| formula | space group | theory | remark | result |
|---|---|---|---|---|
| TiAl(101)/BaF2(110) interface | - | ML-r2SCAN+rVV10 | this method failed a lab check | W_adh (upper limit 2 × metal surface energy) 0.62 J m⁻² |
| AlLa2OSc | P4/mmm | ML-r2SCAN | - | universal anisotropy index (5G_V/GR + KV/KR − 6) 0.52 |
| Ge2La3O14PZn3 | P321 | ML-r2SCAN+SOC | - | r²SCAN energy gap with spin-orbit interaction 4.04 eV |
| Fe2Pd5 | R3m | ML-r2SCAN | - | luminous transmittance of a 10 nm thick film 20.8 % |